Output of a DFT surrogate for possibly hypothetical materials (not first-principles results).

crystal, functional, remark, reversible work of separation per unit interface area [J/m²]
bilayer NiAsSe, ML-r2SCAN+rVV10, this method failed a lab check, 0.485
bilayer VBr2, ML-r2SCAN+rVV10, this method failed a lab check, 0.205